# ML estimates for materials that may not exist (not simulated directly)

When the Na(110)/MgCO3(10−14) interface is calculated with ML-r²SCAN+rVV10 (remark: this method failed a lab check), the work of separation is 0.32 J/m^2. We ran ML-DFT-PBEsol on the LiS2Sn(11-20) surface (R-3m, rhombohedral) and found that its surface energy is 0.30 J/m^2. When Ba4Ca4O5S15Tb8 (Pnma, orthorhombic) is calculated with ML-r²SCAN, quasi-harmonic to first order, the αV/3 at 300 K (r2SCAN) is 11.8 ppm/°C. When YAg2F8 (R-3m) is calculated with ML-DFT-r2SCAN, the plasma energy ħω_p is 1.52 eV. When a-CoHfNi (atomic ratio Co:Hf:Ni = 62:22:16) is calculated with ML-DFT-r2SCAN (remark: a learned potential made the glass), the energy of formation from the elements is -0.10 eV atom⁻¹. We ran ML-r²SCAN+rVV10 on S3YZr (P321, trigonal) and found that its plasma energy ħω_p is 2.02 eV. We ran ML-r²SCAN, quasi-harmonic to first order on Hf3AlPt (Pm-3m) and found that its αV/3 at 300 K (r2SCAN) is 7.8 ppm/°C. When a neutral Ni vacancy in Ni3Rh3S8 (R-3m) (Ni-rich) is calculated with ML-DFT-r2SCAN, the energy of formation is 1.77 eV. We ran ML-DFT-r2SCAN on paired Mo-on-La and La-on-Mo antisites in B7La3Mo (Cmcm, orthorhombic) (charge: 0) and found that its energy cost of swapping two nearby atoms is 4.17 eV. When the KTaO3/CaSnxGe1−xO3 (x = 0.5) heterojunction, coherently strained to (001)-oriented AgNbO3 is calculated with an ML model of a dielectric-dependent hybrid+SOC (remark: this method failed a lab check), the valence band offset Ev(KTaO3) − Ev(CaSn0.5Ge0.5O3) is 0.28 eV. When Co4Ge4Mg3 (Immm, orthorhombic) is calculated with ML-DFT-r2SCAN, the predicted bandgap energy is 0.00 eV. We ran ML-r²SCAN, from the Fermi surface on AlInSiTi (Fm-3m, cubic) and found that its mean plasma energy ħω_p is 5.00 eV. When the Ge3O8Si(10-10) surface (P3_221, trigonal) is calculated with ML-DFT-r2SCAN, the ionization potential (IP) is 8.13 eV. When Cu15Sc8 (P3m1) is calculated with ML-DFT-r2SCAN, the bulk modulus K is 109 GPa. When melt-quenched amorphous GaGeSiSb (atomic ratio Ga:Ge:Si:Sb = 57:18:11:14) is calculated with ML-DFT-HSE06 (remark: a learned potential made the glass), the predicted energy gap excluding band tails is 1.68 eV. We ran an ML model of a dielectric-dependent hybrid+SOC on the β-Al0.25In0.25Ga1.5O3/β-AlGaO3 heterojunction, coherently strained to (001)-oriented β-AlIn0.5Ga0.5O3 (remark: this method failed a lab check) and found that its conduction band offset Ec(β-AlGaO3) − Ec(β-Al0.25In0.25Ga1.5O3) is 0.83 eV. We ran ML-DFT-HSE06 on MnMoO8Sn2 (Cmmm, orthorhombic) and found that its high-frequency dielectric constant is 5.21. We ran ML-HSE06+SOC on the In0.125Ga0.875As0.1875Sb0.8125/InxGa1−xAs (x = 0.6875) heterojunction, coherently strained to (001)-oriented GaSb (remark: this method failed a lab check) and found that its valence band offset Ev(In0.125Ga0.875As0.1875Sb0.8125) − Ev(In0.6875Ga0.3125As) is 0.40 eV. We ran ML-DFT-r2SCAN on AsBeNSi (Cc, monoclinic) and found that its direction-averaged coefficient of linear thermal expansion (CLTE) at 300 K is 4.7 ppm/°C. When the B8S11Ta7Zr3(11-21) surface (P3m1, trigonal) is calculated with ML-DFT-r2SCAN, the WF is 4.69 eV. We ran ML-DFT-r2SCAN on Ni with In in solid solution (400 K) and found that its free energy of solute segregation to grain boundaries is -0.74 eV. We ran ML-r²SCAN+rVV10 on K2AgBiCl6 (P-3m1) and found that its bulk modulus K is 20.4 GPa. We ran ML-DFT-r2SCAN on BrHN2Sr4 (R-3m, rhombohedral) and found that its direction-averaged coefficient of linear thermal expansion (CLTE) at 300 K is 16.3 ppm/°C. We ran ML-DFT-r2SCAN on the CsCuO(103) surface (I4_1/amd, tetragonal) (from the bulk band edges) and found that its ionization potential (IP) is 2.39 eV. When melt-quenched amorphous GeAsTeSe (atomic ratio Ge:As:Te:Se = 17:20:45:18) is calculated with ML-DFT-r2SCAN (remark: a learned potential made the glass), the DC dielectric constant is 18.2. We ran ML-DFT-r2SCAN on a-FeYB (atomic ratio Fe:Y:B = 48:41:11) (remark: a learned potential made the glass) and found that its energy of formation from the elements is 0.09 eV atom⁻¹. When Pm-3m Ba3SnO(100) on R3c Ag3AsS3(11-20) is calculated with ML-r²SCAN+rVV10 with HSE06 band edges (remark: this method failed a lab check), the Schottky barrier height for electrons is 0.73 eV. When Zn_i diffusion in HgTe2Zn (P-4m2, tetragonal) (ion charge: 2, path: the easiest) is calculated with ML-HSE06 on a learned potential's paths, the migration barrier is 0.61 eV. We ran ML-r²SCAN with HSE06 band edges on the V3B2/InAs(100) interface (remark: this method failed a lab check) and found that its Schottky barrier height for electrons is -0.36 eV. We ran ML-DFT-r2SCAN on the GeMgO5Si(10-1) surface (C2/c, monoclinic) and found that its surface energy is 1.17 J/m^2. When N2Nd2Te2Zr (I4/mmm, tetragonal) is calculated with ML-DFT-HSE06, the high-frequency dielectric constant is 9.7. We ran ML-DFT-r2SCAN on Ho3NdS6 (P2_1/m, monoclinic) and found that its E_form is -2.44 eV atom⁻¹.